Estimated by a model fitted to DFT

I-42d CuAlTe2(110)/Fm-3m PbSe(110); surrogate r2SCAN+rVV10; work of interfacial separation 0.9 J/m2